# Values estimated by a neural network for materials that may not exist (not simulated directly)

- amorphous Al53Ta31La16 oxide: ML-DFT-r2SCAN (remark: a learned potential made the glass) static dielectric constant ε0 14.3
- K₂Ba₆Si₄Te₅ (C2), (001) face: ML-r²SCAN+rVV10 surface energy σ 0.44 J m-2
- La5Mg2 (C2/m): ML-DFT-r2SCAN B0 27.8 GPa
- Cr15Ta16O84(SO4) (R3m): ML-r²SCAN+rVV10 formation energy per atom -2.37 eV/atom